Estimated by a model fitted to DFT

Fm-3m Ca(111) on I-42d AgGaSe2(101) by ML-r2SCAN+rVV10 (remark: this method failed a lab check: work of separation) => interface separation energy 1.98 J/m²
hexagonal Tb(10-11) deposited on TiSi<sub>2</sub>(001) (Cmcm) by ML-r2SCAN+rVV10 => interface separation energy 3.24 J/m²
bcc Mo(100) deposited on fcc Al(111) by ML-r2SCAN+rVV10 => interface separation energy 4.45 J/m²
tetragonal Ca<sub>4</sub>As<sub>2</sub>O(001) deposited on monoclinic Al<sub>2</sub>O<sub>3</sub>(100) by ML-r2SCAN+rVV10 => interface separation energy 0.47 J/m²
tetragonal V<sub>3</sub>B<sub>2</sub>(110) deposited on cubic AuZn(100) by ML-r2SCAN+rVV10 => interface separation energy 3.88 J/m²
Pm-3m VTc(110) on Fm-3m NbN(100) by ML-r2SCAN+rVV10 => interface separation energy 3.56 J/m²
fluorite-type HgF<sub>2</sub>(100) deposited on orthorhombic Sb<sub>2</sub>Se<sub>3</sub>(100) by ML-r2SCAN+rVV10 => interface separation energy 0.93 J/m²
cubic ScPt<sub>3</sub>(111) deposited on trigonal SrMg<sub>2</sub>Sb<sub>2</sub>(0001) by ML-r2SCAN+rVV10 (remark: this method failed a lab check: work of separation) => interface separation energy 1.84 J/m²
I4/mcm TiSb2(110) on I4/mmm Ba4As2O(101) by ML-r2SCAN+rVV10 (remark: this method failed a lab check: work of separation) => interface separation energy 1.01 J/m²
cubic LaRu<sub>2</sub>(110) deposited on TaN(10-11) (P-62m) by ML-r2SCAN+rVV10 => interface separation energy 3.62 J/m²
R-3 Ba2BiSbO6(11-20) on P42/mnm GeO2(110) by ML-r2SCAN+rVV10 => interface separation energy 1.12 J/m²
I41md TaAs(001) on I-42m V3S(110) by ML-r2SCAN+rVV10 => interface separation energy 4.16 J/m²